ML-r2SCAN+rVV10 with HSE06 band edges gives wurtz-stannite Cu2ZnSiS4(010)/cubic PbTiO3(110) a band offset VBM(Cu2ZnSiS4) − VBM(PbTiO3) of 1.29 eV.

ML-RPBE predicts that the GaPd3Sm(001) surface (P4/nmm) has an adsorption energy of CO calculated with the RPBE functional of -0.92 eV.

ML-HSE06+SOC predicts that AlAs/GaAs0.3125Sb0.6875 on InP(001) (remark: this method failed a lab check) has a band offset CBM(GaAs0.3125Sb0.6875) − CBM(AlAs) of 0.03 eV.

ML-r2SCAN+rVV10 predicts that W(110) deposited on Hf-ended orthorhombic perovskite-type SrHfO3(010) (remark: this method failed a lab check) has an ideal work of separation (W_sep) of 1.79 J/m^2.

ML-r2SCAN+rVV10 predicts that a stack of two RhTeCl monolayers (remark: this method failed a lab check) has an interfacial work of separation of 0.290 J/m^2.

ML-r2SCAN+rVV10 with HSE06 band edges gives Pnma Ca2Ge(100) on I-43d Bi4Ge3O12(100) a band offset VBM(Ca2Ge) − VBM(Bi4Ge3O12) of 3.33 eV.

ML-r2SCAN gives the CaSi/In2AsP(110) metal-semiconductor junction an interfacial energy of -0.52 J/m^2.

ML-r2SCAN+U predicts that CaLuO6Ti2 (P2_1) has a shear modulus of 90 GPa.

ML-HSE06+SOC predicts that the In0.25Al0.75Sb/Al0.6875Ga0.3125As0.375Sb0.625 heterojunction on In0.25Al0.75Sb(001) (remark: this method failed a lab check) has a band offset VBM(In0.25Al0.75Sb) − VBM(Al0.6875Ga0.3125As0.375Sb0.625) of -0.07 eV.

ML-r2SCAN predicts that Mo10Nb4O33Se22Ta6 (C2/c) has a high-frequency dielectric constant of 7.32.

ML-r2SCAN+rVV10 predicts that AlCaLaSe4 (P4/nbm) (remark: without LO-TO splitting) has an ω_max(Γ) of 401 cm⁻¹.

ML-r2SCAN+rVV10 predicts that the (10-1) surface of Zr2O(PO4)2 (C2/m) has an E_vac − E_VBM of 7.23 eV.

ML-r2SCAN+rVV10 gives a-Si0.55Al0.45O1.121N0.436 (remark: a learned potential made the glass) a per-atom formation energy of -2.46 eV per atom.

ML-HSE06, on the structure from r2SCAN+U predicts that CrO6V2 (P4_2/mnm) has a high-frequency dielectric constant of 8.7.

ML-r2SCAN+rVV10 predicts that BFr3S3 (P2_1/c) has an effective mass of electrons of 1.25 mₑ.

ML-r2SCAN gives the BReW(110) surface (Fmmm) a surface energy σ of 3.30 J/m^2.

ML-r2SCAN predicts that a neutral C monovacancy in C3Li2Mg (P-4n2) (C-rich) has a ΔEf of 1.79 eV.

ML-r2SCAN gives an amorphous SiO2/HfO2 gate stack with 50% Nd–50% Al oxide dipole layer (remark: a learned potential made the glass; this method failed a lab check; the HfO2 is largely crystalline) a shift in threshold voltage of -0.307 V.

ML-r2SCAN predicts that the (001) surface of CSe2 (I-42d) has an E_vac − E_VBM of 5.31 eV.

ML-DD-RSH-CAM gives vanadium at the La position in lanthanum calcium oxoborate (Cm) (remark: further charges may be stable) a charge-state transition level (0/1−) referenced to the VBM of 4.99 eV.

ML-r2SCAN, quasi-harmonic to first order gives La3GaO6 (R-3) a r²SCAN orientation-averaged coefficient of linear thermal expansion at room temperature of 8.9 ppm/K.

ML-r2SCAN gives GeMn2N4Th (P-4m2) (temperature: 300) a κL (avg., isotopically pure, 300 K, r2SCAN-BTE) of 10.2 W/m-K.

an ML model of the study of a defect (r2SCAN, against HSE06's band edges) gives a Cu interstitial in Hf2K2MnSe6 (C2/m) (remark: further charges may be stable) a ΔEf of the defect at midgap under optimal growth conditions for its formation of 0.51 eV.

ML-r2SCAN predicts that the Ca2Pt2Sb(001) surface (Immm) has a work function of 1.91 eV.